Estimates, from a fitted model

Lab notebook, p. 12: GaSiTi, ML-estimated elastic constant C12 = 90 GPa
Lab notebook, p. 12: Cs2Hg0.25Sn0.75PdCl6, ML-estimated atomic volume Ω = 31 Å³
Lab notebook, p. 12: LiK$_{3}$Te$_{2.4}$Sn$_{3}$Se$_{5.6}$, ML-estimated band gap = 1.77 electron-volts
Lab notebook, p. 12: NbP$_{2}$O, ML-estimated highest zone-centre phonon frequency = 650 cm⁻¹
Lab notebook, p. 12: Cd$_{0.99}$Bi$_{0.01}$O, ML-estimated band gap = 2.64 electron-volts
Lab notebook, p. 12: Li$_{2}$Co(WS$_{4}$)$_{2}$ (space group P-1), ML-estimated highest zone-centre phonon frequency = 440 cm⁻¹
Lab notebook, p. 12: Sc$_{3}$CN, ML-estimated hardness = 6.9 GPa
Lab notebook, p. 12: V$_{2}$InB$_{2}$, ML-estimated hardness = 9.9 GPa
Lab notebook, p. 12: YbTc2, ML-estimated Debye temperature = 243 K
Lab notebook, p. 12: LiIn$_{0.6}$Ga$_{0.4}$Si$_{3}$Se$_{8}$, ML-estimated band gap = 2.54 electron-volts
Lab notebook, p. 12: Cs$_{2}$Se, ML-estimated formation enthalpy per atom = -1.32 eV/atom
Lab notebook, p. 12: YNiAs, ML-estimated thermal conductivity = 0.048 W/(cm K)